lanthanum cobalt sulfide La4CoS7 in C2/m, no. 12 by ML-r2SCAN meta-GGA => elastic constant (C11) 101 GPa
actinium bismuth thorium oxide AcBiThO6 in Imm2, no. 44 by ML-r2SCAN meta-GGA => elastic constant (C11) 230 GPa
tungstyl chloride in Cmcm, no. 63 by ML-r²SCAN+rVV10 => elastic constant (C11) 103 GPa
vanadium ruthenium arsenide VRu3As2 in Pmc21, no. 26 by ML-r2SCAN meta-GGA => elastic constant (C11) 332 GPa
Zr6As2N in C2/m, no. 12 by ML-r2SCAN meta-GGA => elastic constant (C11) 227 GPa
Hf2Ni3Al4 intermetallic in Cmce, no. 64 by ML-r2SCAN meta-GGA => elastic constant (C11) 254 GPa
C10H12Br2O4Zn in P2/c, no. 13 by ML-r²SCAN+rVV10 => elastic constant (C11) 22 GPa
Fe2Al3ZrLa3Ge in Pm, no. 6 by ML-r2SCAN meta-GGA => elastic constant (C11) 106 GPa